Machine-learning estimates, not calculations

We ran ML-predicted r²SCAN+rVV10 on Pm-3m BaNbO3(100) on P42/mnm SnO2(110) (remark: this method failed a lab check: work of separation) and found that its work of separation is 1.8 J/m². We ran ML-predicted r²SCAN+rVV10 on a film of Sr₄As₂O (001) (I4/mmm) on Cu₃NbS₄ (100) (P4̄3m) and found that its work of separation is 1.1 J/m². When P6/mmm ThNi2(10-11) on Pm-3m HoMg(110) is calculated with ML-predicted r²SCAN+rVV10, the work of separation is 2.5 J/m². When a film of WC (101̄0) (P6̄m2) on BaNb₄O₆ (001) (P4/mmm) is calculated with ML-predicted r²SCAN+rVV10, the work of separation is 2.7 J/m². We ran ML-predicted r²SCAN+rVV10 on P-6m2 WC(11-20) on I4/mmm MoSi2(101) and found that its work of separation is 3.8 J/m². We ran ML-predicted r²SCAN+rVV10 on a film of RbSmS₂ (101̄4) (R3̄m) on InGaSb₂ (100) (P4̄m2) [zincblende (110)] and found that its work of separation is 0.5 J/m². We ran ML-predicted r²SCAN+rVV10 on a film of RuO₂ (110) (P4₂/mnm) on BaPd (111) (Cmcm) and found that its work of separation is 2.4 J/m². We ran ML-predicted r²SCAN+rVV10 on a film of Cu₃Sn (100) (Pmmn) on Co (0001) (P6₃/mmc) and found that its work of separation is 3 J/m². We ran ML-predicted r²SCAN+rVV10 on a film of CuBS₂ (110) (I4̄2d) on MgGeAs₂ (110) (I4̄2d) and found that its work of separation is 0.4 J/m². We ran ML-predicted r²SCAN+rVV10 on F-43m ErAuSn(110) on F-43m GaN(110) and found that its work of separation is 2.2 J/m². When a film of PbSe (110) (Fm3̄m) on HfPdSn (100) (F4̄3m) is calculated with ML-predicted r²SCAN+rVV10, the work of separation is 1.4 J/m². When the Cr (110)/TaSi₂ (0001) (C40 structure) interface is calculated with ML-predicted r²SCAN+rVV10 (remark: this method has passed no lab check, and failed one on pairs that react), the work of separation is 4.6 J/m². We ran ML-predicted r²SCAN+rVV10 on a film of NiAl (110) (Pm3̄m) on HfGe₂ (010) (Cmcm) and found that its work of separation is 2.8 J/m². When a film of LaB₆ (111) (Pm3̄m) on K₂Te (111) (Fm3̄m) is calculated with ML-predicted r²SCAN+rVV10 (remark: this method failed a lab check: work of separation), the work of separation is 0.8 J/m². When a film of YPt₃ (110) (Pm3̄m) on Ag (110) (Fm3̄m) is calculated with ML-predicted r²SCAN+rVV10, the work of separation is 3.6 J/m². When the Pt₃Sn (111)/N-terminated Ta₂N (0001) (ε-Fe2N structure) interface is calculated with ML-predicted r²SCAN+rVV10 (remark: this method has passed no lab check, and failed one on pairs that react), the work of separation is 2.3 J/m².